Estimated by a model fitted to DFT

* RbAu(110) [Pm-3m]/ZnCN2(110) [I-42d] interface: surrogate r2SCAN+rVV10 work of separation W_sep 0.61 J/m^2